Estimated by a model fitted to DFT

surrogate r²SCAN+rVV10 gives a film of CoGe (001) [C2/m] on Pr2O2Se (0001) [P-3m1] (remark: this method failed a lab check: work of separation) a work of separation W_sep of 1.72 J/m2.
surrogate r²SCAN+rVV10 predicts that a film of LaNi2 (111) [Fd-3m] on Li2S (111) [Fm-3m] (remark: this method failed a lab check: work of separation) has a work of separation W_sep of 0.76 J/m2.
surrogate r²SCAN+rVV10 predicts that a film of Pd3B (001) [Pnma] on CaCN2 (01-12) [R-3m] (remark: this method failed a lab check: work of separation) has a work of separation W_sep of 1.05 J/m2.
surrogate r²SCAN+rVV10 predicts that a film of TiAl3 (101) [I4/mmm] on SnTe (111) [Fm-3m] (remark: this method failed a lab check: work of separation) has a work of separation W_sep of 1.51 J/m2.